Approximate values: calculated results with some random noise added.

For Zn2SnO4(010) [spinel (110)]/cubic CdSe(110), we find the approximate r2SCAN+rVV10 with HSE06 band edges valence-band offset (Zn2SnO4 minus CdSe) to be -1.61 eV.
The approximate r2SCAN+rVV10 with HSE06 band edges result for the valence-band offset (ZrSiO4 minus NbO2) of ZrSiO4(100)/NbO2(100) is -3.97 eV.
The table lists the approximate r2SCAN+rVV10 with HSE06 band edges valence-band offset (ZnS minus BaSe) for cubic ZnS(100)/BaSe(100) as about -0.36 eV.
[approximate r2SCAN+rVV10 with HSE06 band edges] The valence-band offset (RbNdS2 minus PbTiO3) for R-3m RbNdS2(10-14) on Pm-3m PbTiO3(100) (remark: 4f levels left out) is about 0.41 eV.
Method: approximate r2SCAN+rVV10 with HSE06 band edges; property: valence-band offset (InGaP2 minus SiC2N4); structure: P-4m2 InGaP2(112) [zincblende (110)] on Pn-3m SiC2N4(110); value: 1.55 eV.
Within the approximate r2SCAN+rVV10 with HSE06 band edges approximation, the valence-band offset (As2Se3 minus Cu3TaTe4) for P21/c As2Se3(010) on P-43m Cu3TaTe4(110) takes the value about -0.85 eV.
In this work, the valence-band offset (TeO2 minus Ta2O5) for TeO2(110)/Ta2O5(111) at the approximate r2SCAN+rVV10 with HSE06 band edges level is 0.8 eV.
If you need the valence-band offset (GaN minus CeO2) for P63mc GaN(0001)A on Fm-3m CeO2(111), approximate r2SCAN+rVV10 with HSE06 band edges gives 0.56 eV.
